Learned estimates of DFT results for materials that may not exist (not first-principles results).

Ga2S3 (gallium(III) sulfide) (Imm2), (011) facet by ML-r2SCAN meta-GGA => γ_surf 0.5 J/m^2
Pd30Zn4As (Pmmm) by ML-r2SCAN, quasi-harmonic to first order => α_V/3 at 300 K (r2SCAN) 13 ppm/K
PdZn on CdS(10-10) by ML-r2SCAN with HSE06 band edges (remark: this method failed a lab check) => Φ_Bn 0.3 eV
interface between Au2Pb and InAlAs2 (001) by ML-r2SCAN with HSE06 band edges (remark: this method failed a lab check) => Φ_Bn 0.7 eV